# ML estimates for real and hypothetical materials (not calculations)

chalcopyrite AgAlTe<sub>2</sub>(101)/trigonal MgBr<sub>2</sub>(0001) junction by ML-r2SCAN+rVV10 => interface dipole 0.11 eV